Surrogate-model predictions

The (Vac_O + Zr_Ti) complex in rutile TiO2 was studied in ML-hybrid DFT (HSE06), where its binding energy (positive if they attract) (Zr_Ti(0) + v_O(+1) → Zr_Ti–v_O(+1)) equals -0.22 eV. The (W_Hf + Na_Hf) complex in monoclinic HfO2 (P2_1/c) was studied in estimated hybrid DFT (HSE06), where its binding energy (positive if they attract) (Na_Hf(-1) + W_Hf(+2) → Na_Hf–W_Hf(+1)) equals 0.75 eV.